Compound & Theory & Remark & Threshold voltage shift [V] \\
\hline
amorphous SiO$_{2}$/HfO$_{2}$ stack with an oxide layer whose cations are 50% barium and 50% tantalum & ML-r2SCAN meta-GGA & a learned potential made the glass; this method failed a lab check; the HfO2 is largely crystalline & -0.78 \\
amorphous SiO$_{2}$/HfO$_{2}$ gate stack with 10.9×10¹⁴ cations/cm² in its TbO_x dipole layer & ML-r2SCAN meta-GGA & a learned potential made the glass; this method failed a lab check; the HfO2 is largely crystalline & -0.41 \\
amorphous SiO$_{2}$/HfO$_{2}$ stack with an oxide layer whose cations are 75% neodymium and 25% indium & ML-r2SCAN meta-GGA & a learned potential made the glass; this method failed a lab check; the HfO2 is largely crystalline & -0.49 \\
amorphous SiO$_{2}$/HfO$_{2}$ stack with an oxide layer whose cations are 75% niobium and 25% terbium & ML-r2SCAN meta-GGA & a learned potential made the glass; this method failed a lab check; the HfO2 is largely crystalline & -0.17 \\
amorphous SiO$_{2}$/HfO$_{2}$ stack with an oxide layer whose cations are 75% phosphorus and 25% indium & ML-r2SCAN meta-GGA & a learned potential made the glass; this method failed a lab check; the HfO2 is largely crystalline & -0.39 \\
amorphous SiO$_{2}$/HfO$_{2}$ stack with an oxide layer whose cations are 75% thorium and 25% zirconium & ML-r2SCAN meta-GGA & a learned potential made the glass; this method failed a lab check; the HfO2 is largely crystalline & -0.33 \\
amorphous SiO$_{2}$/HfO$_{2}$ stack with an oxide layer whose cations are 75% indium and 25% titanium & ML-r2SCAN meta-GGA & a learned potential made the glass; this method failed a lab check; the HfO2 is largely crystalline & -0.11 \\
amorphous SiO$_{2}$/HfO$_{2}$ stack with an oxide layer whose cations are 75% titanium and 25% aluminum & ML-r2SCAN meta-GGA & a learned potential made the glass; this method failed a lab check; the HfO2 is largely crystalline & 0.01 \\
amorphous SiO$_{2}$/HfO$_{2}$ stack with an oxide layer whose cations are 50% yttrium and 50% tantalum & ML-r2SCAN meta-GGA & a learned potential made the glass; this method failed a lab check; the HfO2 is largely crystalline & -0.19 \\
amorphous SiO$_{2}$/HfO$_{2}$ stack with an oxide layer whose cations are 50% molybdenum and 50% lanthanum & ML-r2SCAN meta-GGA & a learned potential made the glass; this method failed a lab check; the HfO2 is largely crystalline & -0.44 \\
amorphous SiO$_{2}$/HfO$_{2}$ stack with an oxide layer whose cations are 50% silver and 50% zirconium & ML-r2SCAN meta-GGA & a learned potential made the glass; this method failed a lab check; the HfO2 is largely crystalline & -0.68 \\
amorphous SiO$_{2}$/HfO$_{2}$ stack with an oxide layer whose cations are 50% barium and 50% lanthanum & ML-r2SCAN meta-GGA & a learned potential made the glass; this method failed a lab check; the HfO2 is largely crystalline & -1.06 \\
amorphous SiO$_{2}$/HfO$_{2}$ stack with an oxide layer whose cations are 75% gallium and 25% rubidium & ML-r2SCAN meta-GGA & a learned potential made the glass; this method failed a lab check; the HfO2 is largely crystalline & -0.56 \\
amorphous SiO$_{2}$/HfO$_{2}$ stack with an oxide layer whose cations are 50% tungsten and 50% niobium & ML-r2SCAN meta-GGA & a learned potential made the glass; this method failed a lab check; the HfO2 is largely crystalline & -0.21 \\
amorphous SiO$_{2}$/HfO$_{2}$ stack with an oxide layer whose cations are 75% aluminum and 25% vanadium & ML-r2SCAN meta-GGA & a learned potential made the glass; this method failed a lab check; the HfO2 is largely crystalline & 0.12 \\
amorphous SiO2/HfO2 with an oxide layer of 75% V and 25% Zr & ML-r2SCAN meta-GGA & a learned potential made the glass; this method failed a lab check; the HfO2 is largely crystalline & -0.19 \\
amorphous SiO2/HfO2 with an oxide layer of 75% Ge and 25% Sn & ML-r2SCAN meta-GGA & a learned potential made the glass; this method failed a lab check; the HfO2 is largely crystalline & -0.08 \\
amorphous SiO$_{2}$/HfO$_{2}$ stack with an oxide layer whose cations are 50% holmium and 50% tantalum & ML-r2SCAN meta-GGA & a learned potential made the glass; this method failed a lab check; the HfO2 is largely crystalline & -0.15 \\
amorphous SiO2/HfO2 with an oxide layer of 50% Ce and 50% Gd & ML-r2SCAN meta-GGA & a learned potential made the glass; this method failed a lab check; the HfO2 is largely crystalline & -0.47 \\
amorphous SiO$_{2}$/HfO$_{2}$ stack with an oxide layer whose cations are 75% lanthanum and 25% barium & ML-r2SCAN meta-GGA & a learned potential made the glass; this method failed a lab check; the HfO2 is largely crystalline & -0.89 \\
amorphous SiO$_{2}$/HfO$_{2}$ stack with an oxide layer whose cations are 75% phosphorus and 25% vanadium & ML-r2SCAN meta-GGA & a learned potential made the glass; this method failed a lab check; the HfO2 is largely crystalline & -0.46 \\
amorphous SiO$_{2}$/HfO$_{2}$ stack with an oxide layer whose cations are 75% neodymium and 25% magnesium & ML-r2SCAN meta-GGA & a learned potential made the glass; this method failed a lab check; the HfO2 is largely crystalline & -0.54 \\
amorphous SiO$_{2}$/HfO$_{2}$ stack with an oxide layer whose cations are 50% bismuth and 50% germanium & ML-r2SCAN meta-GGA & a learned potential made the glass; this method failed a lab check; the HfO2 is largely crystalline & -0.49 \\
amorphous SiO2/HfO2 with an oxide layer of 75% In and 25% Li & ML-r2SCAN meta-GGA & a learned potential made the glass; this method failed a lab check; the HfO2 is largely crystalline & -0.42 \\